Compound; Space group; Case; Method; Remark; Result
non-crystalline Te67Ge21S12; -; -; ML-r²SCAN with HSE06's shift; "a learned potential made the glass; this method failed a lab check"; predicted optical band gap (Tauc) 0.67 eV
LaCuS2; P2_1/c; arsenic at the sulfur position (AsS); ML-HSE06; further charges may be stable; trap level Et − Ev (0/+) 0.23 eV